Neural-network predictions for real and hypothetical materials (not calculations).

Cs2AgYCl6 (I4/m) / ML-r2SCAN+rVV10 / formation energy -2.24 eV per atom
HgSnGeAsP (P1) / ML-HSEsol / formation energy 0.00 eV per atom
CaEuMn4MoO9 (R3) / ML-r2SCAN+rVV10 / formation energy -2.39 eV per atom
Sr4Ta2O9 (P-3c1) / ML-r2SCAN meta-GGA / formation energy -3.23 eV per atom
Cd2SnTe3 (R3m) / ML-rev-vdW-DF2 / formation energy -0.28 eV per atom
Na2Ga4O7 (P-1) / ML-r2SCAN meta-GGA / formation energy -2.05 eV per atom
Ba2Sc3Mg3 (Immm) / ML-r2SCAN meta-GGA / formation energy 0.07 eV per atom
Ca4Zr3 (I4/mmm) / ML-r2SCAN meta-GGA / formation energy 0.13 eV per atom
K12Sb4O11 (Cm) / ML-r2SCAN+rVV10 / formation energy -1.62 eV per atom
Gd15BiO24 (R3) / ML-r2SCAN meta-GGA / formation energy -3.56 eV per atom
Mg3Al7B12 (P31m) / ML-r2SCAN meta-GGA / formation energy -0.09 eV per atom
Sr2YInTe4 (P2/m) / ML-r2SCAN+rVV10 / formation energy -1.56 eV per atom
CsSeO3F (P21/c) / ML-r2SCAN meta-GGA / formation energy -1.45 eV per atom
Li2MgSnTe4 (P-42m) / ML-r2SCAN+rVV10 / formation energy -0.75 eV per atom
CaCo2Sb2O8 (Cmc21) / ML-r2SCAN+U / formation energy -1.82 eV per atom
Fe2Zn3Cu5 (P21) / ML-r2SCAN meta-GGA / formation energy 0.01 eV per atom